Output of a DFT surrogate for materials that may not exist:

Compound; Method; Remark; Hole barrier from the film into the substrate [eV]
LaYO₃(110)/CaS(100) stack; ML-r²SCAN+rVV10 with HSE06 band edges; -; -1.16
SnO(001)/orthorhombic BaTiO₃(100) stack; ML-r²SCAN+rVV10 with HSE06 band edges; -; 2.46
CsPbCl₃(110)/Si(111) stack; ML-r²SCAN+rVV10 with HSE06 band edges; -; -0.35
InP(110)/YSF(101̄0) stack; ML-r²SCAN+rVV10 with HSE06 band edges; -; 1.47
SnS₂(0001)/hexagonal CdS(112̄0) stack; ML-r²SCAN+rVV10 with HSE06 band edges; -; -0.81
CaMg₂Bi₂(0001)/CuInSe₂(101) stack; ML-r²SCAN+rVV10 with HSE06 band edges; -; 1.11
Fm-3m MgO(100) on P21/c NdPO4(011); ML-r²SCAN+rVV10 with HSE06 band edges; 4f levels left out; 1.56
GeSb₂Te₄(0001)/LaTaO₄(100) stack; ML-r²SCAN+rVV10 with HSE06 band edges; -; 2.37
hexagonal CuAlO₂(101̄0)/SrWO₄(001) stack; ML-r²SCAN+rVV10 with HSE06 band edges; -; 2.85
Pn-3m Cu2O(111) on F-43m ZrCoBi(110), fit 2; ML-r²SCAN+rVV10 with HSE06 band edges; -; -0.59
In₆S₇(001)/BaCO₃(100) stack; ML-r²SCAN+rVV10 with HSE06 band edges; -; 2.40
Pbcn AlTaO4(010) on P4/nmm ThOTe(001); ML-r²SCAN+rVV10 with HSE06 band edges; -; -1.86